# Values estimated by a neural network for real and hypothetical materials (not calculations)

We ran ML-r²SCAN on the (1 3 -4) surface plane of Hf6ZrSc4Au3N7 (space group #8) and found that its surface energy is 1.73 J/m².
We ran ML-r2SCAN+rVV10 on the (3 3 1) surface plane of francium oxide (space group #225) and found that its surface energy is 0.23 J/m².
When NbMn2Al5 (space group #139) is calculated with ML-r²SCAN, the plasma frequency is 3.16 eV.
We ran ML-r²SCAN on the (01-12) surface plane of Hf3Ni4 (space group #148) and found that its work function is 3.94 eV.
We ran ML-r²SCAN on FeCuAlGe (space group #216) and found that its plasma frequency is 4.03 eV.
We ran ML-r²SCAN on Sr7V8F24 (space group #81) and found that its shear modulus is 27.3 GPa.
When Na2V7FeSbO15 (space group I4/mmm) is calculated with ML-r2SCAN+U, the mean electron mass is 11.1 electron masses.
We ran ML-r²SCAN on the (110) surface of Y2Ga13RhO24 (space group P-1) and found that its ionization potential is 5.48 eV.